Crystal & Space group & Case & Method & Ionization energy [eV] \\
\hline
B4TeO8 & P-4m2 & (001) surface & ML-r2SCAN meta-GGA & 6.35 \\
Al2Se3 & R-3c & (10-10) surface & ML-r2SCAN meta-GGA & 6.34 \\
Mg$_2$(CH$_2$O$_2$N)(BO$_3$) & C2 & (11$\bar{1}$)-oriented surface & ML-r²SCAN+rVV10 & 6.37 \\
GaAsO$_3$ (10$\bar{1}$0) & P6$_3$22 & - & ML-r2SCAN meta-GGA & 6.50 \\
Rb2LiAsO4 & Cmc21 & (110) surface & ML-r²SCAN+rVV10 & 4.82 \\
SnNbN$_3$ (102) & Pnma & - & ML-r2SCAN meta-GGA & 5.82 \\
TiP$_2$Te$_6$ (010) & Fdd2 & - & ML-r2SCAN meta-GGA & 5.25 \\
Ca2MgSn4O11 & P-1 & (001) surface & ML-r2SCAN meta-GGA & 5.88 \\
ordered K$_{1.5}$Li$_{0.5}$PuS$_3$ (111) & C2/m & - & ML-r²SCAN+rVV10 & 4.36 \\
Cs$_2$GeSb$_2$Se$_6$ (001) & C2 & - & ML-r²SCAN+rVV10 & 4.52 \\
BaAg$_2$SnS$_4$ (100) & I$\bar{4}$2m & - & ML-r2SCAN meta-GGA & 5.44 \\
BeZn$_2$Te$_3$ (110) & Cmc2$_1$ & - & ML-r²SCAN+rVV10 & 5.52 \\